Approximate values from a learned model for materials that may not exist

* rhombohedral Mg-Zn-Bi-Ir compound Mg₂₁Zn₄Bi₃Ir₁₂ (R3̄m, no. 166): ML-r2SCAN bulk elastic modulus 97 GPa